Machine-learning estimates, not calculations

Tl$_2$O(0001) (R$\bar{3}$m) on K$_3$Bi(10$\bar{1}$0) (P6$_3$/mmc) was studied in ML-estimated r2SCAN+rVV10, where its work of separation per unit area equals 0.33 J/m².